Estimates, from a fitted model

Figure 3. Structure of Sb0.9Bi0.1Br3, whose ML-estimated band gap is 2.91 eV.
Bear in mind that YRuF7 has an ML-estimated melting point of 836 kelvin.
Sn3Sr7Ge2N10; ML-estimated total thermal conductivity; 0.038 W/(cm K)
ZrLi2SeO6 is associated with an ML-estimated band gap of 4.7 eV.
RT ML-estimated forbidden gap of Hg3Na2Ge2O8: 3.3 eV
Importantly, the ML-estimated highest phonon frequency ω_max of AlH4Rb is 1858 cm⁻¹.
It is known that K4MnNO4 has an ML-estimated ΔH_f of -1.3 eV/at..
The ML-estimated heat of formation of CsTl3AuBr7 is -0.87 eV per atom.
The ML-estimated Debye temperature θ_D of the Ta-Cu compound Ta2Cu is close to 300 kelvin.
Al0.29Ga0.71Sb (aluminum gallium antimonide) possesses an ML-estimated band gap of 1.3 electron volts.
Ag2PI3O11 (ML-estimated band gap E_g: 3.16 eV)
Ca2ZnAs2 (RT): ML-estimated lattice thermal conductivity = 3.28 W/(m K)